{"compound": "LaCo2Cu6Ni2Ag3", "space_group": "P-42m, no. 111", "method": "ML-r²SCAN", "estimated band gap [eV]": 0.00}
{"compound": "Sr2Sc2Bi2As", "space_group": "I4/mmm", "method": "ML-r²SCAN+rVV10", "estimated band gap [eV]": 0.00}
{"compound": "Ta3Te4Se2", "space_group": "P3m1, no. 156", "method": "ML-r²SCAN+rVV10", "estimated band gap [eV]": 0.00}
{"compound": "WMo14Al", "space_group": "P4/mmm, no. 123", "method": "ML-LDA", "estimated band gap [eV]": 0.00}